ML-r2SCAN+U gives Sr₂Gd₂Co₄O₁₁ (P2/m, #10) a stiffness coefficient c44 of 79.3 GPa.

ML-r²SCAN gives Na₆Sc₂Cd₂SO₁₄ (C2/m, #12) a universal anisotropy index (5G_V/GR + KV/KR − 6) of 0.52.

ML-r²SCAN predicts that Mg₆RhSn₂ (P3̄m1, #164) has a reflectivity (650 nm) of 58.0 %.

ML-r2SCAN+rVV10 predicts that AgSn2TeS3 (R-3m) has a stiffness coefficient c11 of 79 GPa.